Neural-network predictions for real and hypothetical materials (not calculations):

| formula | symmetry | case | theory | remark | result |
|---|---|---|---|---|---|
| orthorhombic YMg$_{2}$Zn$_{4}$ | Immm, no. 71 | - | ML-r2SCAN | - | heat of formation -0.24 eV/atom |
| non-crystalline Si$_{0.56}$Al$_{0.28}$Ba$_{0.16}$O$_{0.997}$N$_{0.469}$ | - | - | ML-r2SCAN+rVV10 | a learned potential made the glass | modulus of elasticity in tension 103 GPa |
| Ti$_{3}$C$_{2}$Cl$_{2}$/1L-MoSi$_{2}$N$_{4}$ junction | - | - | ML-r2SCAN+rVV10 with HSE06 band edges | this method failed a lab check | φ$_{Bn}$ 1.24 eV |
| non-crystalline Zr$_{0.65}$Y$_{0.22}$Si$_{0.13}$O$_{1.108}$N$_{0.521}$ | - | - | ML-r2SCAN with HSE06's shift | a learned potential made the glass; this method failed a lab check | estimated Tauc gap 3.54 eV |
| Ca2Ge | Pnma | V on Ge's site, in the growth that favours it most | ML-r2SCAN with HSE06 band edges | further charges may be stable | defect formation energy at mid-gap 1.15 eV |
| a-Hf$_{0.7}$Si$_{0.3}$O$_{2}$/Ga$_{2}$AsP insulator-semiconductor interface | - | - | ML-r2SCAN with hybrid band edges | a learned potential made the glass; this method failed a lab check | conduction band offset of the insulator with respect to the semiconductor 2.12 eV |
| Tc in Ta at 400 K | - | - | ML-r2SCAN | - | free energy of grain boundary segregation -0.23 eV |
| TiW(110) [bcc (110)] on InGaSb$_{2}$(100) [zincblende (110)] | - | - | ML-r2SCAN+rVV10 with HSE06 band edges | this method failed a lab check | φ$_{Bn}$ -0.22 eV |
| a-Zr$_{76}$Pd$_{24}$ | - | - | ML-r2SCAN | a learned potential made the glass; the modulus is about 15% above a fully relaxed glass's | modulus of elasticity in tension 70 GPa |
| junction between Ba$_{0.5}$Pb$_{0.5}$SnO$_{3}$ and SrZr$_{0.75}$Hf$_{0.25}$O$_{3}$ grown on BaSnO$_{3}$(001) | - | - | an ML model of a dielectric-dependent hybrid + spin-orbit coupling | this method failed a lab check | conduction band offset of the second layer with respect to the first layer 2.66 eV |
| MgGa2 on Si(001) | - | - | ML-r2SCAN | - | energy per unit interface area 0.80 J m-2 |
| rhombohedral Mg$_{8}$Ni$_{2}$Pt | R$\bar{3}$m, no. 166 | - | ML-r2SCAN | - | plasma energy 5.11 eV |
| amorphous Si50Ta31Al19 oxynitride with 15% N | - | - | ML-HSE06 | a learned potential made the glass | estimated band gap (tail states included) 3.88 eV |
| monoclinic HfZrO$_{4}$(001) [ferroelectric hafnia (100)]/trigonal La$_{2}$O$_{3}$(0001) heterointerface | - | - | ML-r2SCAN+rVV10 with HSE06 band edges | - | valence band offset of the film with respect to the substrate -0.72 eV |
| face-centered cubic aluminum | - | Sc in dilute solid solution | ML-r2SCAN | - | dissolution energy from the elemental solute -1.22 eV |
| tetragonal GeO$_{2}$(100)/Na$_{3}$P(0001) heterointerface, lattice match 2 | - | - | ML-r2SCAN+rVV10 with HSE06 band edges | - | valence band offset of the film with respect to the substrate -3.64 eV |
| orthorhombic As₃MnO₁₈P₃Ta | No. 56 | (011) slab | ML-r2SCAN+U | - | γ$_{surf}$ 0.78 J m-2 |
| BP(100) covered by Nb$_{3}$Al$_{2}$C(110) | - | - | ML-r2SCAN+rVV10 | this method failed a lab check | ideal work of separation 3.49 J m-2 |
| orthorhombic In$_{3}$Sn$_{4}$Bi | Pmn2$_{1}$, no. 31 | - | ML-r2SCAN | without LO-TO splitting | ω$_{max}$(Γ) 146 cm⁻¹ |
| GaAl3B5 | P-3m1 | - | ML-r2SCAN | - | plasma energy 6.99 eV |
| monoclinic Tl$_{3}$ScAs$_{2}$Se$_{6}$ | C2/m, no. 12 | - | ML-r2SCAN+rVV10 | - | effective mass of electrons 0.230 mₑ |
| a-HfS$_{1.22}$N$_{0.52}$/1L-WS$_{2}$ insulator-semiconductor interface | - | - | ML-r2SCAN with hybrid band edges | a learned potential made the glass; this method failed a lab check | conduction band offset of the insulator with respect to the semiconductor 0.93 eV |
| CuPd(110)/RuO$_{2}$(100) (rutile structure) stack | - | - | ML-r2SCAN+rVV10 | this method failed a lab check | ideal work of separation 1.80 J m-2 |
| cubic RuSn$_{2}$ | Fm$\bar{3}$m, no. 225 | neutral tin monovacancy, Sn-rich conditions | ML-r2SCAN | - | E$_{f}$ 1.83 eV |
| tetragonal Cs$_{2}$MgAlGe$_{2}$ | P$\bar{4}$m2, no. 115 | one magnesium and one germanium atom with their lattice sites swapped, charge: 0 | ML-r2SCAN | - | close anti-site pair energy 0.98 eV |
| Mn8VSi15O40 | P-1 | - | ML-r2SCAN+U | - | estimated band gap E$_{g}$ 1.58 eV |
| triclinic NaZnHP$_{2}$O$_{7}$ | P$\bar{1}$, no. 2 | (1 0 $\bar{1}$) surface plane | ML-r2SCAN | - | γ$_{surf}$ 0.48 J m-2 |
| monoclinic TiTa$_{3}$Nb | C2/m, no. 12 | (1 0 1) surface plane | ML-r2SCAN | - | γ$_{surf}$ 2.42 J m-2 |
| crystalline MoTaN$_{2}$–a-HfO$_{2}$ interface, with 7 O/nm² at the interface | - | - | ML-r2SCAN | a learned potential made the glass; this method failed a lab check | EWF 5.15 eV |
| monoclinic CuIr$_{2}$P$_{3}$ | Cc, no. 9 | - | ML-HSE06 | - | estimated band gap E$_{g}$ 0.00 eV |
| Fe2Pd5Si | Cmmm | - | ML-r2SCAN | - | shear modulus G 56 GPa |
| monoclinic CaW$_{5}$N$_{6}$ | C2/m, no. 12 | (1 3 1) surface plane | ML-r2SCAN | - | γ$_{surf}$ 1.19 J m-2 |